Machine-learning estimates for real and hypothetical materials (not simulated directly)

Calculations on Mg8Hg3PtS12 in #1 (at 300 K) with ML-r2SCAN yield an isotopically pure κ_ph of 1.5 W/(m K).
Calculations on the (331) surface of Ti2ReGe in Fm-3m with ML-PBEsol yield a work function φ of 4.2 eV.